Predictions of a model fitted to DFT

At the ML-r2SCAN meta-GGA level, a BeAl7(1 1 1) slab [Fm-3m] shows a surface energy σ of 0.87 J/m2.
According to ML-r²SCAN with HSE06 band edges, C on N's site in Mg2GaPN4 [Pmn21] (in the growth that favours it most) (remark: further charges may be stable) has a formation energy ΔE_f with the Fermi level at the center of the bandgap of 2.06 eV.
At the ML-r²SCAN+rVV10 level, SnO monolayer/graphite shows a work of adhesion W_adh for rigid separation of 0.22 J/m2.
According to an ML model of a learned potential, amorphous Te-Se-As-Ga-S (31 at.% Se, 17 at.% As, 12 at.% Ga and 3 at.% S, balance Te) has a density ρ of 4.97 g/cm3.